ML-DFT (r2SCAN) gives the (10-11) surface of La35Sb24Y5 in P63/mcm, no. 193 a surface formation energy of 0.88 J m⁻².

ML-r2SCAN with HSE06 band edges gives Al substituting for Zn in GeP4SiZn2 in I-4, no. 82 (growth conditions most conducive to defect formation) (remark: further charges may be stable) a defect formation energy with E_F halfway between the VBM and CBM of 0.16 eV.

ML-r2SCAN+rVV10 predicts that the Mg-terminated KMgF3(001)/AgMg(110) interface (remark: this method failed a lab check) has a separation work of 0.55 J m⁻².

ML-DFT (r2SCAN) gives a neutral missing B atom in Al4B2Te13 in Pnma, no. 62 (boron chemical potential at its upper limit) a formation enthalpy of 1.12 eV.

ML-r2SCAN with HSE06 band edges predicts that interstitial H in LiGaW2O8 in P2/c (remark: further charges may be stable) has a transition level ε(0/+1) measured from the VBM of 3.87 eV.

ML-r2SCAN+U predicts that AlFe2O8SnY2 in P-1, no. 2 has an E_form of -2.73 eV atom⁻¹.

ML-DFT (r2SCAN) gives AlCo2Si8Tb2Th in C2/m, no. 12 an incompressibility of 123 GPa.

ML-DFT (r2SCAN) gives the Ir(Cd) alloy at 850 K a free energy of grain boundary segregation of -0.79 eV.

an ML model of a dielectric-dependent hybrid with spin–orbit coupling gives the SrZrxSn1−xO3 (x = 0.5)/BaTiO3 heterojunction, coherently strained to (001)-oriented Ba0.5Pb0.5TiO3 (remark: this method failed a lab check) a valence band offset of the first layer with respect to the second layer of -1.01 eV.

ML-r2SCAN+U predicts that the (221) surface of I2O5W2 in C2/c, no. 15 (from the bulk band edges) has an ionization potential (IP) of 6.09 eV.

ML-DFT (r2SCAN) predicts that AtKO6Pt in P312, no. 149 (remark: without LO-TO splitting) has an ω_max(Γ) of 621 cm⁻¹.

an ML model of a dielectric-dependent hybrid with spin–orbit coupling gives the β-(AlxGa1−x)2O3 (x = 0.25)/β-Al0.25In0.25Ga1.5O3 heterojunction, coherently strained to (010)-oriented β-Lu2O3 (remark: this method failed a lab check) a valence band offset of the first layer with respect to the second layer of 0.07 eV.

ML-hybrid DFT (HSE06) predicts that C10H9BrRu in P21/m, no. 11 has an estimated E_g of 3.90 eV.

ML-r2SCAN+rVV10 gives amorphous Y85Al13In2 oxide (remark: a learned potential made the glass) a density ρ of 4.96 g/cm3.

ML-r2SCAN+rVV10 predicts that amorphous Si42H51N7 at 2.000 g/cm³ (remark: a learned potential made the glass) has a Young modulus of 64 GPa.

ML-DFT (r2SCAN) predicts that PdSn2Sr in Cmcm, no. 63 has an E_form of -0.71 eV atom⁻¹.

ML-r2SCAN+rVV10 predicts that glassy ZnGaZrOx (Zn:Ga:Zr = 54:23:23) (remark: a learned potential made the glass) has a density ρ of 5.41 g/cm3.

ML-r2SCAN+rVV10 gives the (210) surface of MgZnS2 in P-4m2 a surface formation energy of 0.81 J m⁻².

ML-r2SCAN+rVV10 gives Cs2SnSb2Se6 in P-3 an E_form of -0.74 eV atom⁻¹.

ML-DFT (r2SCAN) gives the (100) surface of BaBi2O4 in P2/c, no. 13 an ionization potential (IP) of 4.98 eV.

ML-r2SCAN+D3 predicts that amorphous Si16Mn12Se72 (remark: a learned potential made the glass) has an estimated E_gap (excl. tail states) of 1.62 eV.

ML-r2SCAN+rVV10 gives glassy TaGeScOx (Ta:Ge:Sc = 39:39:22) (remark: a learned potential made the glass) an energy of formation from the elements of -2.68 eV atom⁻¹.

an ML model of a dielectric-dependent hybrid with spin–orbit coupling predicts that the β-(AlxGa1−x)2O3 (x = 0.375)/β-(AlxIn1−x)2O3 (x = 0.75) heterojunction, coherently strained to (−201)-oriented β-Al0.25Ga1.75O3 (remark: this method failed a lab check) has a conduction band offset of the second layer with respect to the first layer of 0.37 eV.

ML-r2SCAN+U+rVV10 predicts that Ge2NiO6Zn in C2/c, no. 15 has an estimated E_g of 2.53 eV.